Estimates from a network trained on simulations for materials that may not exist

Q: What does ML-r2SCAN+rVV10 with HSE06 band edges give for Ba(110)/layered boron nitride-type BN(0001)?
A: The Schottky barrier height for electrons is 1.1 eV.

Q: What does ML-r2SCAN+rVV10 with HSE06 band edges give for W(110)/Li2SiO3(100)?
A: The Schottky barrier height for electrons is 2.6 eV.

Task: estimate the ML-r2SCAN+rVV10 with HSE06 band edges result for Ni(001) on Ca-ended CaZrO3(010) (orthorhombic perovskite structure).
Answer: Schottky barrier height for electrons 2.1 eV

Task: estimate the ML-r2SCAN+rVV10 with HSE06 band edges result for Cu(001) on Y2Si2O7(110) (thortveitite structure).
Answer: Schottky barrier height for electrons 2.4 eV

Task: estimate the ML-r2SCAN+rVV10 with HSE06 band edges result for Ag(001)/BeO(10−10).
Answer: Schottky barrier height for electrons 5.1 eV

Q: What does ML-r2SCAN+rVV10 with HSE06 band edges give for Os(0001)/Nb2O5(100)?
A: The Schottky barrier height for electrons is 0.9 eV.

Task: estimate the ML-r2SCAN+rVV10 with HSE06 band edges result for Zn(0001)/ScPO4(100).
Answer: Schottky barrier height for electrons 1.7 eV

Task: estimate the ML-r2SCAN+rVV10 with HSE06 band edges result for Al(001)/Hf-ended SrHfO3(010).
Answer: Schottky barrier height for electrons 1.7 eV

Task: estimate the ML-r2SCAN+rVV10 with HSE06 band edges result for RuAl(110) on NaTaO3(001) (orthorhombic perovskite structure).
Answer: Schottky barrier height for electrons 0.3 eV

Task: estimate the ML-r2SCAN+rVV10 with HSE06 band edges result for Bi(0001)/Zr-ended SrZrO3(101).
Answer: Schottky barrier height for electrons 2.6 eV

Task: estimate the ML-r2SCAN+rVV10 with HSE06 band edges result for TiAl(101)/KBr(110).
Answer: Schottky barrier height for electrons 1.4 eV

Task: estimate the ML-r2SCAN+rVV10 with HSE06 band edges result for Rh(001)/β-gallia-type Al2O3(100).
Answer: Schottky barrier height for electrons 2.9 eV